Estimates for ideal, clean interfaces

Formula & Method & Remark & Work of separation W$_{sep}$ [J m-2] \\
\hline
Ta$_4$N$_5$(100) (I4/m)/Th$_2$N$_2$Te(101) (I4/mmm) & ML-estimated r2SCAN+rVV10 & this method failed a lab check: work of separation & 1.94 \\
RbAlF$_4$(001) (P4/mbm)/Zr$_3$GeO$_8$(001) (I$\bar{4}$2m) & ML-estimated r2SCAN+rVV10 & - & 0.25 \\
GeSe(100) (Pnma)/ThNiSn(110) (F$\bar{4}$3m) & ML-estimated r2SCAN+rVV10 & - & 1.26 \\
P63/mmc Hf(0001) on Fd-3m CoAl2O4(111) & ML-estimated r2SCAN+rVV10 & this method failed a lab check: work of separation & 2.68 \\
Cr$_5$B$_3$(001) (I4/mcm)/Sb$_2$S$_3$(100) (Pnma) & ML-estimated r2SCAN+rVV10 & this method failed a lab check: work of separation & 3.49 \\
CsN$_3$(100) (I4/mcm)/Nd$_2$O$_3$(0001) (P$\bar{3}$m1) & ML-estimated r2SCAN+rVV10 & - & 0.67 \\
MoO$_2$(100) (P4$_2$/mnm)/MgSiN$_2$(100) (Pna2$_1$) & ML-estimated r2SCAN+rVV10 & this method failed a lab check: work of separation & 2.19 \\
Ta(110) (Im$\bar{3}$m)/PtAl(111) (P2$_1$3) & ML-estimated r2SCAN+rVV10 & - & 4.41 \\
PtGe(001) (Pnma)/ZnGeN$_2$(010) (Pna2$_1$) & ML-estimated r2SCAN+rVV10 & this method failed a lab check: work of separation & 2.2 \\
ZrTe$_3$(10$\bar{1}$) (P2$_1$/m)/NdPt$_2$(110) (Fd$\bar{3}$m) & ML-estimated r2SCAN+rVV10 & - & 1.88 \\
Li(100) (Im$\bar{3}$m)/AlF$_3$(10$\bar{1}$1) (R$\bar{3}$c) & ML-estimated r2SCAN+rVV10 & this method failed a lab check: work of separation & 1.37 \\
RuAl(110)–OsB$_2$(210) interface & ML-estimated r2SCAN+rVV10 & this method has passed no lab check, and failed one on pairs that react & 3.79 \\
TmIn$_3$(100) (Pm$\bar{3}$m)/SrO(100) (Fm$\bar{3}$m) & ML-estimated r2SCAN+rVV10 & this method failed a lab check: work of separation & 0.82 \\
Hf$_5$Ge$_3$(10$\bar{1}$1) (P6$_3$/mcm)/CuS$_2$(110) (Pa$\bar{3}$) & ML-estimated r2SCAN+rVV10 & - & 4 \\
Pd(111) (Fm$\bar{3}$m)/Si$_2$N$_2$O(110) (Cmc2$_1$) & ML-estimated r2SCAN+rVV10 & this method failed a lab check: work of separation & 2.01 \\
HfTe$_2$(0001) (P$\bar{3}$m1)/LaInO$_3$(110) (Pnma) & ML-estimated r2SCAN+rVV10 & this method failed a lab check: work of separation & 0.37 \\
KH(100) (Fm$\bar{3}$m)/LaCuO$_2$(01$\bar{1}$2) (R$\bar{3}$m) & ML-estimated r2SCAN+rVV10 & - & 0.6 \\
Fe(110) (Im$\bar{3}$m)/Mo$_5$Si$_3$(110) (I4/mcm) & ML-estimated r2SCAN+rVV10 & - & 4.58 \\
NbIr$_3$(110) (Pm$\bar{3}$m)/KI(110) (Fm$\bar{3}$m) & ML-estimated r2SCAN+rVV10 & this method failed a lab check: work of separation & 1.03 \\
TbTe(100) (Fm$\bar{3}$m)/Cd(10$\bar{1}$0) (P6$_3$/mmc) & ML-estimated r2SCAN+rVV10 & - & 0.81 \\
CoGe(110) (C2/m)/Nb$_2$Se$_9$(001) (P$\bar{1}$) & ML-estimated r2SCAN+rVV10 & this method failed a lab check: work of separation & 1.25 \\
RbCaF$_3$(100) (Pm$\bar{3}$m)/Te(10$\bar{1}$0) (P3$_1$21) & ML-estimated r2SCAN+rVV10 & - & 0.25 \\
TaSe$_3$(10$\bar{1}$) (P2$_1$/m)/LaPb$_3$(111) (Pm$\bar{3}$m) & ML-estimated r2SCAN+rVV10 & - & 0.51 \\
Co$_2$MnSi(111) (Fm$\bar{3}$m)/LaH$_2$(111) (Fm$\bar{3}$m) & ML-estimated r2SCAN+rVV10 & - & 3.24 \\